These calculated values have been blurred a little, so none is exact

wurtzite gallium mononitride [No. 186], Cd–Li defect pair (Cd_Ga–Li_Ga)
functional: approximate DFT-HSE06
binding energy of the complex (Cd_Ga^-1 + Li_Ga^-2 ⇌ (Cd_Ga-Li_Ga)^-3, positive means attraction): -1.1 eV

zinc-blende GaAs [F-43m], As on Ga's site next to a vacancy of Ga
functional: approximate DFT-HSE06
remark: As_Ga–v_Ga can rearrange into a lower defect; v_Ga can rearrange into a lower defect
binding energy of the complex (As_Ga^+2 + V_Ga^-2 ⇌ (As_Ga-V_Ga)^0, positive means attraction): 1.7 eV

monoclinic ZrO2 [P21/c], Cl on O's site next to Y on Zr's site
functional: approximate DFT-HSE06
remark: the host may rearrange around Cl_O–Y_Zr(+2); the host may rearrange around Cl_O(+3)
binding energy of the complex (Cl_O^+3 + Y_Zr^-1 ⇌ (Cl_O-Y_Zr)^+2, positive means attraction): 0.62 eV

monoclinic HfO2 [P21/c], Y on Hf's site next to interstitial Cu
functional: approximate DFT-HSE06
(+1/0) level relative to the valence band maximum: 2.52 eV

cubic diamond (carbon), Ge–Sn defect pair (Ge_C–Sn_C)
functional: approximate DFT-HSE06
remark: Ge_C–Sn_C(+2) may not be converged
binding energy of the complex (Ge_C^0 + Sn_C^0 + 2 h⁺ ⇌ (Ge_C-Sn_C)^+2, positive means attraction): -1.68 eV

4H-carborundum, O–Ti defect pair (O_C–Ti_Si)
functional: approximate DFT-HSE06
(+1/0) level relative to the valence band maximum: 1.83 eV

2H-moly disulfide, O–Re defect pair (O_S–Re_Mo)
functional: approximate DFT-HSE06
remark: the donor level of Re_Mo is probably too deep
binding energy of the complex (O_S^0 + Re_Mo^0 ⇌ (O_S-Re_Mo)^0, positive means attraction): -0.23 eV

ordered Hf0.5Zr0.5O2 [No. 7], Ga–Ti defect pair (Ga_Hf–Ti_Hf), long-range-ordered alloy
functional: approximate DFT-HSE06
(−1/−2) level relative to the valence band maximum: 4.32 eV

α-aluminum(III) oxide [No. 167], Si–Ti defect pair (Si_Al–Ti_Al)
functional: approximate DFT-HSE06
(0/−1) level relative to the valence band maximum: 6.87 eV

SiO2 [P3221], F migration by the vacancy mechanism, α-quartz, on O's site, paired with a vacancy of O, charge +1
functional: approximate DFT-HSE06
remark: r2SCAN's barrier changed by +0.31 eV from the smaller supercell to the larger, so it may not be converged in the cell's size; The r2SCAN search in 72 sites also met a path whose top is at only about 4.1 eV; At the highest saddle the closed shell isn't the lowest electronic state
E_m (3D): 5.22 eV

w-aluminium nitride, H–N defect pair (H_i–N_i)
functional: approximate DFT-HSE06
(+1/0) level relative to the valence band maximum: 1.8 eV

diamond cubic elemental silicon [No. 227], Au–In defect pair (Au_Si–In_Si)
functional: approximate DFT-HSE06
binding energy of the complex (Au_Si^+1 + In_Si^0 ⇌ (Au_Si-In_Si)^+1, positive means attraction): 1.41 eV

gallium(III) antimonide [No. 216], Ga-vacancy-assisted migration of Ga-site Ti, zinc-blende, doubly negative
functional: approximate DFT-r2SCAN
E_m (3D): 1.09 eV

CoSi2 [Fm-3m], Ru migration by the vacancy mechanism, fluorite-type, on Co's site, paired with a vacancy of Co
functional: approximate DFT-r2SCAN
E_m (3D): 2.35 eV

diamond-cubic germanium [No. 227], Sn–Sn defect pair (Sn_Ge–Sn_Ge)
functional: approximate DFT-HSE06
binding energy of the complex (neutral defects, positive means attraction): -0.53 eV

yttrium sesquioxide [No. 206], migration of the As interstitial, bixbyite, singly negative
functional: approximate DFT-r2SCAN
E_m (3D): 1.3 eV

β-trisilicon tetranitride, C–vacancy defect pair (C_Si–V_Si)
functional: approximate DFT-HSE06
remark: C_Si–v_Si(+1) can rearrange into a lower defect; the host may rearrange around C_Si–v_Si(+1); C_Si–v_Si can rearrange into a lower defect
(+1/0) level relative to the valence band maximum: 0.43 eV

bixbyite diindium trioxide [No. 206], F–N defect pair (F_O–N_O)
functional: approximate DFT-HSE06
remark: F_O–N_O(+5) may not be converged
binding energy of the complex (F_O^+1 + N_O^+4 ⇌ (F_O-N_O)^+5, positive means attraction): -1.25 eV

beta-Ga2O3 [C2/m], Be on Ga's site next to Ti on Ga's site
functional: approximate DFT-HSE06
binding energy of the complex (E_F = E_v + E_g/2, positive means attraction): 0.83 eV

wurtzite ZnO [P63mc], Na on Zn's site next to a vacancy of O
functional: approximate DFT-HSE06
remark: a level of Na_Zn may be missing
binding energy of the complex (n-type limit, E_F = E_c, positive means attraction): 0.16 eV

h-BN [P63/mmc], Si on B's site next to Si on B's site
functional: approximate DFT-HSE06
remark: Si_B–Si_B(-2) has rearranged away from the named sites
binding energy of the complex (n-type limit, E_F = E_c, positive means attraction): 0.46 eV

zinc-blende cadmium(II) telluride [No. 216], Na–P defect pair (Na_Cd–P_Te)
functional: approximate DFT-HSE06
remark: the host may rearrange around Na_Cd–P_Te(+2); the host may rearrange around Na_Cd–P_Te(0); a lower state of Na_Cd–P_Te(0) may be missing
(+2/0) level relative to the valence band maximum: -0.04 eV